Q: What does ML-r2SCAN+rVV10 give for PaAs2 (001) deposited on MgO (100), fit 2 (remark: this method failed a lab check)?
A: The work of separation W_sep is 0.42 J/m2.

Task: estimate the ML-rev-vdW-DF2 result for the (001) surface of Ta4NbSb2Se2 (space group I4/mmm).
Answer: E_surf 0.21 J/m2

Task: estimate the ML-HSE06 result for the (010) surface of RuCsTe (space group P21/c) (from the bulk band edges).
Answer: IP 2.84 eV

Task: estimate the ML-r2SCAN result for Si12B13O24N13 (space group P-6).
Answer: hole mass 3.4 m_0

Task: estimate the ML-r2SCAN result for amorphous SiO2/HfO2 with an oxide layer of 75% Ca and 25% Cs (remark: a learned potential made the glass; this method failed a lab check; the HfO2 is largely crystalline).
Answer: V_t shift -1.199 V

Q: What does ML-r2SCAN give for Sr4Ge3Au (space group Pmm2)?
A: The bulk modulus B_0 is 41.5 GPa.

Q: What does ML-r2SCAN with HSE06's shift give for non-crystalline SiO2–B2O3–P2O5–TiO2 (70.2 mol% SiO2, 9.4 mol% B2O3, 7.6 mol% P2O5, 12.9 mol% TiO2) (remark: a learned potential made the glass; this method failed a lab check)?
A: The estimated optical band gap E_g from the Tauc plot is 4.89 eV.

Task: estimate the ML-r2SCAN+rVV10 result for C10H8F2O4 (space group P-1).
Answer: hole mass 6.4 m_0

Q: What does ML-r2SCAN+rVV10 give for the V (110)/CaMoO4 (001) (scheelite type) interface (remark: this method failed a lab check)?
A: The work of separation W_sep is 2.80 J/m2.

Q: What does ML-r2SCAN with HSE06 band edges give for Ta_Po in PoO2 (space group Fm-3m) (remark: further charges may be stable)?
A: The ε(1+/0) − E_v is 2.58 eV.

Task: estimate the ML-r2SCAN with HSE06 band edges result for the interface between Pd2Ga and ZnO (000-1) (remark: this method failed a lab check).
Answer: n-type barrier height 0.40 eV

Task: estimate the ML-r2SCAN with HSE06 band edges result for As_Ta in double perovskite Sr2YTaO6 (remark: further charges may be stable).
Answer: ε(0/1-) − E_v 3.99 eV